Task: estimate the ML-r2SCAN result for a pair of Nb_Sb and Sb_Nb antisite defects in NbSbO4 (#9) (charge: 0).
Answer: energy required to interchange two atoms on nearby lattice sites 2.72 eV